{"formula": "K4Ce3ThS8", "sg": "R-3m", "xc": "ML-r²SCAN+rVV10", "predicted energy gap [eV]": 0.00}
{"formula": "Al9 Cu2 Mg1", "sg": "P6/mmm, hexagonal", "xc": "ML-r2SCAN", "predicted energy gap [eV]": 0.00}
{"formula": "Na4 S8 Sc1 Tl3", "sg": "R-3m, rhombohedral", "xc": "ML-r2SCAN", "predicted energy gap [eV]": 1.00}
{"formula": "TaFeC2", "sg": "P4/nmm", "xc": "ML-r2SCAN", "predicted energy gap [eV]": 0.00}
{"formula": "La7Ce14InGe7N36", "sg": "I4/mcm", "xc": "ML-r2SCAN", "predicted energy gap [eV]": 1.19}
{"formula": "B2 Cd1 O5 Sr1", "sg": "P21/c, monoclinic", "xc": "ML-r2SCAN", "predicted energy gap [eV]": 3.89}
{"formula": "Ga6 Ge8 Mg12 O40 Sr3", "sg": "P21, monoclinic", "xc": "ML-r²SCAN+rVV10", "predicted energy gap [eV]": 3.66}
{"formula": "Ag3 Si4 Sr2 Zn1", "sg": "P-4m2, tetragonal", "xc": "ML-r2SCAN", "predicted energy gap [eV]": 0.00}